Ba3Mn2SO9 (R-3m), (0001) surface, from the bulk band edges by ML-r²SCAN+U -> E_vac − E_VBM 4.1 eV
interface of GaPSb (Sb content 62.5%) with In0.5Al0.25Ga0.25As0.25P0.75, pseudomorphic on InP(001) by ML-HSE06 with spin–orbit coupling (remark: this method failed a lab check) -> conduction band offset (In0.5Al0.25Ga0.25As0.25P0.75 relative to GaP0.375Sb0.625) -0.1 eV